{"formula": "monolayer BiOI on Ta(111)", "xc": "ML-r2SCAN+rVV10", "unrelaxed work of separation W_sep [J/m2]": 0.97}
{"formula": "RhTe2/single-layer phosphorene contact", "xc": "ML-r2SCAN+rVV10", "unrelaxed work of separation W_sep [J/m2]": 0.34}
{"formula": "Cd(0001)/single-layer phosphorene contact", "xc": "ML-r2SCAN+rVV10", "unrelaxed work of separation W_sep [J/m2]": 0.54}
{"formula": "monolayer GeSe on Cu(111)", "xc": "ML-r2SCAN+rVV10", "unrelaxed work of separation W_sep [J/m2]": 1.21}
{"formula": "V(110)/single-layer Bi2Te3 contact", "xc": "ML-r2SCAN+rVV10", "unrelaxed work of separation W_sep [J/m2]": 3.85}
{"formula": "monolayer PtSe2 on TiN(110)", "xc": "ML-r2SCAN+rVV10", "unrelaxed work of separation W_sep [J/m2]": 1.72}
{"formula": "AuIn2(111)/single-layer SnS contact", "xc": "ML-r2SCAN+rVV10", "unrelaxed work of separation W_sep [J/m2]": 0.59}
{"formula": "Bi(0001)/single-layer GeSe contact", "xc": "ML-r2SCAN+rVV10", "unrelaxed work of separation W_sep [J/m2]": 0.40}
{"formula": "NiSi2(110)/single-layer BiOI contact", "xc": "ML-r2SCAN+rVV10", "unrelaxed work of separation W_sep [J/m2]": 0.29}
{"formula": "Mo(100)/single-layer GeS contact", "xc": "ML-r2SCAN+rVV10", "unrelaxed work of separation W_sep [J/m2]": 5.14}
{"formula": "monolayer PtSe2 on Ru(0001)", "xc": "ML-r2SCAN+rVV10", "unrelaxed work of separation W_sep [J/m2]": 1.86}
{"formula": "NbN(100)/single-layer InSe contact", "xc": "ML-r2SCAN+rVV10", "unrelaxed work of separation W_sep [J/m2]": 1.52}